| Crystal | Space group | Method | Result |
|---|---|---|---|
| LaGaO3 | Pnma | ML-DFT-PBEsol | ion-clamped dielectric constant 5.12 |
| monoclinic As2Mo2O12Sr | P21/c, monoclinic | ML-DFT-r2SCAN | ion-clamped dielectric constant 3.60 |
| orthorhombic OPb | Cmce, orthorhombic | ML-DFT-r2SCAN | r2SCAN electronic dielectric constant 6.41 |
| Sr4SnSe2O3 | R-3m | ML-DFT-r2SCAN | r2SCAN electronic dielectric constant 5.43 |
| trigonal Bi2CeMg2P4Sr5 | P3, trigonal | ML-DFT-r2SCAN | r2SCAN electronic dielectric constant 10.0 |
| orthorhombic Al2Te3 | Cmc21, orthorhombic | ML-DFT-r2SCAN | r2SCAN electronic dielectric constant 7.08 |
| BaTb2CaO5 | Pnma | ML-DFT-HSE06 | ion-clamped dielectric constant 3.82 |
| SrCo2(AsO4)2 | P-1 | ML-HSE06, on the structure from r2SCAN+U | ion-clamped dielectric constant 3.07 |
| orthorhombic Ba2Se2TeZn | Pnma, orthorhombic | ML-r2SCAN+rVV10 and PBEsol+U | ion-clamped dielectric constant 6.50 |
| triclinic Ag6MgMo10O33 | P1, triclinic | ML-r2SCAN and PBEsol+U | ion-clamped dielectric constant 5.64 |
| Cs3Al3OSe5 | P-1 | ML-r2SCANh | ion-clamped dielectric constant 3.42 |
| monoclinic Cu3GeO10P2 | P21/m, monoclinic | ML-DFT-HSE06 | ion-clamped dielectric constant 3.22 |
| trigonal PdS35W18 | P3m1, trigonal | ML-DFT-r2SCAN | r2SCAN electronic dielectric constant 12.0 |
| monoclinic O4SSr | P21/c, monoclinic | ML-DFT-HSE06 | ion-clamped dielectric constant 2.58 |
| orthorhombic BiNO4 | Pcca, orthorhombic | ML-DFT-HSE06 | ion-clamped dielectric constant 4.18 |
| monoclinic Ag2GeMgSe4 | Pc, monoclinic | ML-DFT-r2SCAN | r2SCAN electronic dielectric constant 6.88 |